Estimates, from a fitted model

ML-estimated highest zone-center phonon frequency [cm⁻¹]:
Gd2CI is 370
GaGeTe3 is 300
Te4Sn is 170
Zn2PtS4 is 380
Cs3YBr6 is 190
BaIn2Te4 is 190
Er2Cd4Cu4As4O21 is 890
Sr3GeI2 is 160